# Output of a DFT surrogate for real and hypothetical materials

Crystal & Space group & Method & Shear modulus [GPa] \\
\hline
Ca$_2$Rh$_2$Zn & No. 71 & ML-r²SCAN & 32 \\
La$_2$Ti$_4$Ga$_3$Fe$_2$Hg$_4$ & No. 160 & ML-r²SCAN & 33 \\
K3RbAs4P8S24 & P21 & ML-r2SCAN+rVV10 & 8 \\
Ba$_7$Ca$_8$YNi$_8$ & No. 166 & ML-r²SCAN & 9 \\